A fitted model's guesses for materials that may not exist.

ML-r2SCAN gives orthorhombic BeB$_2$C$_2$ (space group Pbcn) (temperature: 300) a mean lattice thermal conductivity with one isotope of each element at 300 K by the Boltzmann equation in r2SCAN of 102 W/(m K).
ML-r²SCAN with HSE06 band edges predicts that the Zr$_3$Ir/c-BN(001) interface (remark: this method failed a lab check) has an electron barrier of 3.50 eV.
ML-r2SCAN gives monoclinic Hg$_2$PdF$_8$ (space group C2/m) a mean electron mass of 1.61 m_e.
ML-r2SCAN predicts that Pb2LuAl3O8 (space group Pn-3m) has a mean lattice thermal conductivity with one isotope of each element at 300 K by the Boltzmann equation in r2SCAN of 1.70 W/(m K).
an ML model of a dielectric-dependent hybrid+SOC gives the junction between KSbO$_3$ and SrSnO$_3$, strained to KTaO$_3$ (001) (remark: this method failed a lab check) an electron barrier from the first layer into the second of 2.94 eV.
ML-r2SCAN gives the (0001) surface of Ti5As3 (space group P63/mcm) an adsorption energy of OH by r2SCAN of -2.64 eV.
ML-r²SCAN+rVV10 with HSE06 band edges predicts that the Pd$_2$Si(0001)/BaWO$_4$(001) interface, coincidence cell 4 (remark: this method failed a lab check) has an electron barrier of 1.63 eV.
ML-r2SCAN predicts that the (010) surface of ZrNb2C3 (space group Immm) has a work function of 3.40 eV.
ML-HSE06 gives monoclinic C$_{14}$H$_9$BrN$_4$O (space group C2/m) an estimated band gap of 3.24 eV.
ML-r2SCAN gives orthorhombic Ag$_2$SiTeSe$_2$ (space group Cmc2$_1$) a bulk modulus of 48.6 GPa.
ML-r²SCAN+rVV10 gives glassy (ZnO)$_{0.821}$(WO$_3$)$_{0.126}$(Al$_2$O$_3$)$_{0.053}$ (remark: a learned potential made the glass) a formation energy of -1.89 eV/atom.
ML-r2SCAN predicts that amorphous SiO2/HfO2 with an oxide layer of 75% Sr and 25% Sn (remark: a learned potential made the glass; this method failed a lab check; the HfO2 is largely crystalline) has a threshold shift of -0.914 V.
ML-r2SCAN predicts that InWO3 (space group I4mm) has a bulk modulus of 124 GPa.
ML-HSE06+SOC predicts that the junction between Ga$_{0.5625}$In$_{0.4375}$Sb and InAs, strained to InP (001) (remark: this method failed a lab check) has a hole barrier from the first layer into the second of 0.88 eV.
ML-r²SCAN+rVV10 gives glassy (ZnO)$_{0.663}$(HfO$_2$)$_{0.194}$(Al$_2$O$_3$)$_{0.103}$(In$_2$O$_3$)$_{0.04}$ (remark: a learned potential made the glass) a density of 6.11 g/cm³.
ML-r²SCAN+rVV10 predicts that monoclinic CsAgZnCl$_4$ (space group P2$_1$/m) has a mean electron mass of 0.44 m_e.
ML-r2SCAN gives orthorhombic YMo$_4$N$_5$ (space group Pbcm) a bulk modulus of 286 GPa.
ML-r2SCAN predicts that rhombohedral NdFe12B6(0001) (space group R-3m) has a surface energy of 2.45 J/m2.
ML-HSE06+SOC gives Ge0.96875Sn0.03125/Si0.71875Ge0.15625Sn0.125 on Si0.6875Ge0.3125(001) (remark: this method failed a lab check) an electron barrier from the first layer into the second of -0.33 eV.
ML-r2SCAN gives Zr12Mn4GaSi7 (space group Cm) an energy of formation of -0.70 eV/atom.
ML-r²SCAN+rVV10 predicts that monoclinic C$_{12}$H$_6$SbN$_2$O$_4$ (space group C2/c) (remark: without LO-TO splitting) has a top optical phonon of 3266 cm-1.
ML-r2SCAN gives orthorhombic TlSnF$_5$ (space group Imm2) a hole mass of 3.21 m_e.
ML-r2SCAN gives IrGa on BeTe(001) an interface energy of 0.79 J/m².
ML-r2SCAN predicts that amorphous Si61Y25Mg14 oxide (remark: a learned potential made the glass) has a formation energy of -3.14 eV/atom.